According to ML-DFT (r2SCAN), neutral V(N) in orthorhombic Sr₂BN₂I (Pnma, orthorhombic) (N-rich) has a ΔEf of 3.91 eV.
According to ML-DFT (r2SCAN), the Ti–Se exchange defect in hexagonal AlTiSe₃ (P6₃/mmc, hexagonal) (charge: 0) has a close anti-site pair energy of 5.83 eV.
According to ML-DFT (r2SCAN), rhombohedral Ta₃CN(101̄4) surface (R3m, rhombohedral) has an electron work function of 3.67 eV.
At the ML-DFT (r2SCAN) level, largely disordered CaZr on amorphous Al2O3 with 2 O/nm² between them (remark: a learned potential made the glass; this method failed a lab check) shows an effective work function (EWF) of 3.25 eV.